Estimated by a model fitted to DFT

Crystal & Theory & Remark & Work of separation W$_{sep}$ [J/m^2] \\
\hline
I4/mcm Pt$_{3}$Ge(112) grown on Fm$\bar{3}$m PbTe(110) & estimated r2SCAN+rVV10 & this method failed a lab check: work of separation & 1.48 \\
Pnma TiB(001) on P213 FeSi(100) & estimated r2SCAN+rVV10 & this method failed a lab check: work of separation & 4.4 \\